Machine-learning estimates, not calculations

Compound	Symmetry	System	Method	Result
sinoite (Si2N2O)	-	interstitial H atom paired with substitutional Mo on the Si site at nearest-neighbour distance	ML-predicted HSE06	binding energy of the -3 complex -0.36 eV
bixbyite In2O3	Ia-3, No. 206	In-site Ni neighboring the vanadium interstitial	ML-DFT-HSE06	complex binding energy (Fermi level at the host's own trapped hole's level, positive means attraction) 0.09 eV
monoclinic ZrO2	-	nearest-neighbour configuration of Zn at a site normally held by Zr and substitutional W on the Zr site	estimated HSE06	binding energy (positive if they attract) (Fermi level at mid-gap) 1.18 eV
rutile SnO2	-	Ga atom occupying a Sn site next to Te on the O site	surrogate HSE06	binding energy for all-neutral constituents 1.73 eV
silicon	-	Ag_Si-Sn_Si pair	estimated HSE06	pair binding energy at total charge -1 0.31 eV
zinc-blende CdTe	F-43m	P on Te's site next to interstitial vanadium (V, which isn't a vacancy)	ML-estimated hybrid DFT (HSE06)	binding energy of the complex (positive means attraction) for (P<sub>Te</sub>-vanadium<sub>i</sub>)<sup>0</sup> formed from P<sub>Te</sub><sup>1-</sup> + vanadium<sub>i</sub><sup>1+</sup> 0.7 eV
alpha-quartz SiO2	P3221	substitutional P on the Si sublattice paired with a H atom at an interstitial site	ML-estimated HSE06	complex binding energy with E_F at the valence band's top -1.18 eV
h-BN	P63/mmc	interstitial F as a nearest neighbour of Mg occupying one B site	ML-estimated HSE06	binding energy with the Fermi level at mid-gap 0.97 eV
m-HfO2	-	Se substituting for O and Mg substituting for Hf on neighbouring sites	ML-estimated HSE06	binding energy (positive if they attract) (Mg_Hf(-2) + Se_O(0) → Mg_Hf–Se_O(-2)) 0.82 eV
argutite (GeO2)	-	Ba on the Ge sublattice as a nearest neighbour of the Zr-on-Ge substitution	estimated HSE06	binding energy (positive if they attract) (Ba_Ge(0) + Zr_Ge(0) → Ba_Ge–Zr_Ge(0)) 0.44 eV
alpha-Al2O3	R-3c	Zn-on-Al substitution directly beside Be occupying one Al site	ML-estimated HSE06	complex binding energy with E_F at the valence band's top -0.23 eV
wurtzite GaN	-	nearest-neighbor pair of Sr replacing a Ga atom and Sn substituting for Ga	surrogate HSE06	binding energy in the neutral charge state 2.97 eV